Surrogate-model predictions

the interface between Au(111) and Mo5Si3(101) (W5Si3 type) was studied in surrogate r2SCAN+rVV10 (remark: this method has passed no lab check, and failed one on pairs that react), where its work of separation equals 2.7 J/m².
Within surrogate r2SCAN+rVV10, the interface between Sc(0001) and C-terminated W2C(110) (ζ-Fe2N type) (remark: this method has passed no lab check, and failed one on pairs that react) is found to have a work of separation of 4.2 J/m².
rhombohedral BaSiF6(11-20) with an orthorhombic Pd2B(110) overlayer was studied in surrogate r2SCAN+rVV10 (remark: this method failed a lab check: work of separation), where its work of separation equals 0.4 J/m².
Within surrogate r2SCAN+rVV10, cubic YAg(111) with a cubic LaB6(111) overlayer is found to have a work of separation of 1.6 J/m².
cubic Ti3InN(100) with a hexagonal Cr2AlC(10-10) overlayer was studied in surrogate r2SCAN+rVV10, where its work of separation equals 2.7 J/m².
cubic CoAl2O4(100) with an orthorhombic Cs2Se3(010) overlayer was studied in surrogate r2SCAN+rVV10, where its work of separation equals 0.9 J/m².
Within surrogate r2SCAN+rVV10, I-42d MgGeP2(001) on Pca21 CoAsS(010) is found to have a work of separation of 1.3 J/m².
Within surrogate r2SCAN+rVV10, tetragonal SnO(001) with a hexagonal MgB2(0001) overlayer (remark: this method failed a lab check: work of separation) is found to have a work of separation of 1.5 J/m².
Within surrogate r2SCAN+rVV10, cubic Mo3Ga(100) with a tetragonal MnGa(001) overlayer is found to have a work of separation of 4.3 J/m².
Within surrogate r2SCAN+rVV10, cubic FeNi3(111) with a cubic YbPd(111) overlayer is found to have a work of separation of 3 J/m².
orthorhombic PbCl2(001) with a trigonal Se(10-10) overlayer was studied in surrogate r2SCAN+rVV10, where its work of separation equals 0.2 J/m².
the interface between Cu(001) and Ga2O3(010) (β-gallia structure) was studied in surrogate r2SCAN+rVV10 (remark: this method failed a lab check: a work of adhesion's change between two substrates), where its work of separation equals 1.8 J/m².